Machine-learning estimates, not calculations

Crystal; Method; Remark; Work of separation [J/m²]
Pca2_1 CoAsS(010)/R-3m NaInS2(10-14); ML-estimated r2SCAN+rVV10; -; 0.78
AgMg(110) bonded to Pd-terminated PdCoO2(0001); ML-estimated r2SCAN+rVV10; this method has passed no lab check, and failed one on pairs that react; 3.82
Pa-3 CoS2(100)/P4/nmm BiOBr(001); ML-estimated r2SCAN+rVV10; this method failed a lab check: work of separation; 0.36
R-3m Bi4Se3(0001)/R-3 SbI3(01-12); ML-estimated r2SCAN+rVV10; this method failed a lab check: work of separation; 0.24
Cmcm CaAg(010)/Fm-3m Ir(100); ML-estimated r2SCAN+rVV10; -; 3.2
Fm-3m LaMg3(110)/Fm-3m Cu(100); ML-estimated r2SCAN+rVV10; -; 2.6
Nb(110) bonded to VC(001); ML-estimated r2SCAN+rVV10; this method has passed no lab check, and failed one on pairs that react; 4.19
Pm-3m VRh3(110)/P6_3/mmc Ru(0001); ML-estimated r2SCAN+rVV10; -; 4.81
R-3m TlBiTe2(10-14) on I41/amd ZrSiO4(110); ML-estimated r2SCAN+rVV10; -; 0.37
F-43m YNiBi(110)/F-43m ScPtSb(110); ML-estimated r2SCAN+rVV10; -; 2.98
Fm-3m Pd(110)/P-3m1 CaCd2Sb2(0001); ML-estimated r2SCAN+rVV10; this method failed a lab check: work of separation; 2.68
Pm-3m LiTl(100)/I4/mmm Ba2SnO4(001); ML-estimated r2SCAN+rVV10; this method failed a lab check: work of separation; 0.99
P2_1/c Pd7Se2(10-1)/Pm-3m PdCu3(100); ML-estimated r2SCAN+rVV10; -; 3.2
Fm-3m LaSb(100)/P4/nmm PbClF(001); ML-estimated r2SCAN+rVV10; this method failed a lab check: work of separation; 0.3
P6_3/mmc RhTe(10-10)/P3_121 BaZnO2(01-12); ML-estimated r2SCAN+rVV10; this method failed a lab check: work of separation; 0.79
Cmmm Nb5B6(010)/R-3c Ni3C(10-14); ML-estimated r2SCAN+rVV10; -; 5.19